Estimated by a model fitted to DFT

Within ML-estimated HSE06, a Sn_Ga-Ta_Ga pair in hexagonal GaN is found to have a binding energy of the complex for (Sn_Ga-Ta_Ga)^• formed from Sn_Ga^• + Ta_Ga^× (positive = bound) of 0.15 eV.
A Nb_Hf-Zn_Hf pair in HfSiO4 (space group I4_1/amd) was studied in ML-HSE06, where its binding energy of the complex for (Nb_Hf-Zn_Hf)^• formed from Nb_Hf^• + Zn_Hf^× (positive = bound) equals 0.2 eV.
Within ML-predicted HSE06, a Sr_Ga-Be_i pair in zinc-blende GaAs is found to have a binding energy of the complex for (Sr_Ga-Be_i)^• formed from Sr_Ga′ + Be_i^•• (positive = bound) of 1.09 eV.
Within ML-predicted HSE06, a Ca_Sn-P_Sn pair in rutile SnO2 is found to have a binding energy of the complex for (Ca_Sn-P_Sn)^• formed from Ca_Sn^× + P_Sn^• (positive = bound) of 1.13 eV.
A C_Zr-F_i pair in ordered Hf0.5Zr0.5O2 (space group Pc) (ordered arrangement of the alloy atoms) was studied in ML-predicted HSE06, where its binding energy of the complex for (C_Zr-F_i)^× formed from C_Zr^× + F_i^× (positive = bound) equals 1.11 eV.
Within ML-HSE06, a La_Zn-Co_i pair in wurtzite ZnO (space group P6_3mc) is found to have a binding energy of the complex for (La_Zn-Co_i)^• formed from La_Zn^• + Co_i^• + e⁻ (positive = bound) of -0.5 eV.
Within ML-estimated HSE06, a vacancy of Ge next to interstitial Cu in zinc-blende SiGe (space group F-43m) (an ordered alloy) is found to have a binding energy of the complex for (v_Ge-Cu_i)′ formed from v_Ge′′ + Cu_i^• (positive = bound) of 2.17 eV.
Within estimated HSE06, Li on Si's site next to Sr on Si's site in β-Si3N4 (space group P63/m) is found to have a binding energy of the complex for EF = Ev + Eg/2 (positive = bound) of -0.6 eV.
A C_O-Cu_i pair in alpha-Al2O3 (space group R-3c) was studied in ML-estimated HSE06, where its binding energy of the complex for (C_O-Cu_i)^••••••• formed from C_O^•••• + Cu_i^••• (positive = bound) equals -2.71 eV.
A Be_Hf-P_Hf pair in monoclinic HfO2 was studied in estimated HSE06, where its binding energy of the complex for (Be_Hf-P_Hf)^••• formed from Be_Hf^•• + P_Hf^• (positive = bound) equals 0.82 eV.
Within surrogate HSE06, an As_O-Nb_Y pair in bixbyite Y2O3 is found to have a binding energy of the complex for (As_O-Nb_Y)^••••••• formed from As_O^••••• + Nb_Y^•• (positive = bound) of -1.57 eV.
Within ML-estimated HSE06, interstitial Cr next to interstitial O in 4H-SiC (space group P63mc) is found to have a binding energy of the complex for neutral pair from neutral constituents (positive = bound) of 1.67 eV.
Within ML-HSE06, a N_Si-Co_i pair in diamond cubic Si is found to have a binding energy of the complex for (N_Si-Co_i)^× formed from N_Si′ + Co_i^• (positive = bound) of 1.57 eV.
Within ML-estimated HSE06, La on Mg's site next to La on Mg's site in MgO (space group Fm-3m) is found to have a binding energy of the complex for neutral pair from neutral constituents (positive = bound) of 0.12 eV.
A v_P-Li_i pair in zinc-blende InP was studied in ML-HSE06, where its binding energy of the complex for (v_P-Li_i)^•• formed from v_P^• + Li_i^• (positive = bound) equals 0.06 eV.
Within estimated HSE06, a Ge_La-Ta_La pair in hexagonal La2O3 (space group P-3m1) is found to have a binding energy of the complex for (Ge_La-Ta_La)′′ formed from Ge_La′′′ + Ta_La^• (positive = bound) of 0.99 eV.
Within estimated HSE06, a F_O-Ga_i pair in β-Ga2O3 (space group C2/m) is found to have a binding energy of the complex for (F_O-Ga_i)^× formed from F_O^• + Ga_i^• + 2 e⁻ (positive = bound) of 0.32 eV.
Within ML-HSE06, an Al_Zn-Na_i pair in zinc-blende ZnS is found to have a binding energy of the complex for EF = Ev + Eg/2 (positive = bound) of -0.45 eV.
A Cl_Te-Ge_Zn pair in sphalerite ZnTe was studied in ML-estimated HSE06, where its binding energy of the complex for neutral pair from neutral constituents (positive = bound) equals 0.72 eV.
W on Mo's site next to interstitial Cu in 2H-MoS2 (space group P63/mmc) was studied in ML-HSE06, where its binding energy of the complex for (W_Mo-Cu_i)^• formed from W_Mo^× + Cu_i^• (positive = bound) equals -0.02 eV.
Within ML-predicted HSE06, substitutional bismuth neighboring substitutional vanadium in diamond-cubic Ge (space group Fd-3m) is found to have a binding energy of the complex for neutral pair from neutral constituents (positive = bound) of 1.46 eV.
An Al_Ga-Ga_In pair in InGaZnO4 (space group P2/m) (ordered arrangement of the alloy atoms) was studied in ML-predicted HSE06, where its binding energy of the complex for (Al_Ga-Ga_In)^• formed from Al_Ga^× + Ga_In^• (positive = bound) equals 0 eV.
A Nb_W-Ta_W pair in 2H-WSe2 was studied in ML-estimated HSE06, where its binding energy of the complex for (Nb_W-Ta_W)′ formed from Nb_W′ + Ta_W′ + h⁺ (positive = bound) equals -0.2 eV.
A Be_In-Fe_i pair in bixbyite In2O3 was studied in surrogate HSE06, where its binding energy of the complex for neutral pair from neutral constituents (positive = bound) equals 2.72 eV.
Within estimated HSE06, Si on C's site next to interstitial Mn in C (space group Fd-3m) is found to have a binding energy of the complex for (Si_C-Mn_i)^•• formed from Si_C^× + Mn_i^•• (positive = bound) of 0.4 eV.
Within ML-estimated HSE06, a Ba_Al-Ga_Al pair in w-AlN is found to have a binding energy of the complex for n-type limit, EF = Ec (positive = bound) of 0.01 eV.
Within ML-estimated HSE06, a Cu_Si-N_O pair in alpha-quartz SiO2 (space group P3_221) is found to have a binding energy of the complex for neutral pair from neutral constituents (positive = bound) of 3.2 eV.
Within ML-estimated HSE06, a Mo_Sc-N_O pair in C-type Sc2O3 is found to have a binding energy of the complex for (Mo_Sc-N_O)^• formed from Mo_Sc^•• + N_O′ (positive = bound) of 1.63 eV.
A Hf_B-Cu_i pair in h-BN (space group P6_3/mmc) was studied in estimated HSE06, where its binding energy of the complex for (Hf_B-Cu_i)^•• formed from Hf_B^• + Cu_i^• (positive = bound) equals -0.24 eV.
A v_Ce-Li_i pair in ceria (CeO2) (space group Fm-3m) was studied in ML-HSE06, where its binding energy of the complex for (v_Ce-Li_i)^× formed from v_Ce′ + Li_i^• (positive = bound) equals 1.67 eV.
Within ML-HSE06, Y on Ca's site next to interstitial Cl in CaF2 (space group Fm-3m) is found to have a binding energy of the complex for neutral pair from neutral constituents (positive = bound) of 5.21 eV.